Machine-learning estimates, not calculations

Crystal & Functional & Remark & Work of interfacial separation [J/m²] \\
\hline
I4/mmm Y2BiO2(001) on P213 ZrOS(110) & ML-r²SCAN+rVV10 & this method failed a lab check: work of separation & 1.8 \\
Co2MnSi(110) [Fm-3m]/SrIn2P2(0001) [P63/mmc] junction & ML-r²SCAN+rVV10 & this method failed a lab check: work of separation & 2.2 \\